Estimated by a model fitted to DFT

hexagonal TiSe(10-10)/rhombohedral Y6WO12(01-12) stack by surrogate r2SCAN+rVV10 (remark: this method failed a lab check: work of separation) -> work of separation 1.34 J/m^2
Be(0001)/GaN(10−10) (wurtzite structure) by surrogate r2SCAN+rVV10 (remark: this method failed its lab check) -> work of separation 1.92 J/m^2
P4/mmm TiAlN2(110) [rock salt (100)] on R-3m Pt3Te4(0001) by surrogate r2SCAN+rVV10 -> work of separation 0.86 J/m^2
cubic DyH2(111)/B2 VTc(111) stack by surrogate r2SCAN+rVV10 -> work of separation 2.72 J/m^2
hexagonal Nb2GaC(0001)/loellingite FeAs2(001) stack by surrogate r2SCAN+rVV10 (remark: this method failed a lab check: work of separation) -> work of separation 4.45 J/m^2
AgMg(110)/NaF(110) (rock salt structure) by surrogate r2SCAN+rVV10 (remark: this method failed a lab check: a work of adhesion's change between two substrates) -> work of separation 0.75 J/m^2
cubic Rb2S(110)/cubic Dy2O3(110) stack by surrogate r2SCAN+rVV10 -> work of separation 0.88 J/m^2
P63/mmc PtSb(10-10) on Fm-3m ThP(100) by surrogate r2SCAN+rVV10 -> work of separation 1.33 J/m^2
rhombohedral Y2C(0001)/hexagonal Mg(10-10) stack by surrogate r2SCAN+rVV10 -> work of separation 1.76 J/m^2
P4/mmm TiAl(110) on I4/mcm TlInTe2(211) by surrogate r2SCAN+rVV10 (remark: this method failed a lab check: work of separation) -> work of separation 1.27 J/m^2
P6/mmm AlB2(0001) on Im-3m Nb(111) by surrogate r2SCAN+rVV10 -> work of separation 4.88 J/m^2
hcp Os(10-10)/cubic PbTe(110) stack by surrogate r2SCAN+rVV10 (remark: this method failed a lab check: work of separation) -> work of separation 1.76 J/m^2
defect chalcopyrite ZnAl2Se4(100)/cubic CsPbCl3(100) stack by surrogate r2SCAN+rVV10 -> work of separation 0.26 J/m^2
Pm-3m Ni3Si(110) on P42/mnm Bi2MgO6(110) by surrogate r2SCAN+rVV10 (remark: this method failed a lab check: work of separation) -> work of separation 5 J/m^2
tetragonal MoO2(100)/cubic ZrB12(110) stack by surrogate r2SCAN+rVV10 -> work of separation 2.53 J/m^2
CsCl-type PrHg(110)/rhombohedral PrAlO3(11-20) stack by surrogate r2SCAN+rVV10 (remark: this method failed a lab check: work of separation) -> work of separation 1.83 J/m^2
P63/mcm Hf5Si3(10-10) on P-3m1 La2O2Se(01-11) by surrogate r2SCAN+rVV10 (remark: this method failed a lab check: work of separation) -> work of separation 1.76 J/m^2
Pnma BaCu2Se2(001) on P4/nmm LaCuOSe(101) by surrogate r2SCAN+rVV10 -> work of separation 1.57 J/m^2
tetragonal FeNi(001)/cubic NaCl(100) stack by surrogate r2SCAN+rVV10 (remark: this method failed a lab check: work of separation) -> work of separation 0.45 J/m^2
Cu(001)/In2O3(110) (bixbyite structure) by surrogate r2SCAN+rVV10 (remark: this method failed a lab check: a work of adhesion's change between two substrates) -> work of separation 1.72 J/m^2
monoclinic NbSb2(001)/orthorhombic Sr2SnS4(100) stack by surrogate r2SCAN+rVV10 (remark: this method failed a lab check: work of separation) -> work of separation 1.58 J/m^2
cubic CoSi(110)/chalcopyrite ZnSnSb2(110) stack by surrogate r2SCAN+rVV10 (remark: this method failed a lab check: work of separation) -> work of separation 1.49 J/m^2
P6/mmm BaAg5(11-21) on Im-3m Nb(100) by surrogate r2SCAN+rVV10 -> work of separation 2.46 J/m^2
orthorhombic Nb2C(201)/rhombohedral RbSmO2(0001) stack by surrogate r2SCAN+rVV10 (remark: this method failed a lab check: work of separation) -> work of separation 0.49 J/m^2